A fitted model's guesses for real and hypothetical materials:

Calculations on lanthanum borate (space group P2₁/m) with ML-HSE06 hybrid DFT yield a predicted energy band gap of 6.19 eV.
Calculations on KAlHfO4 (space group Pnma) with ML-GW (G₀W₀@r²SCAN) yield a predicted energy band gap of 6.85 eV.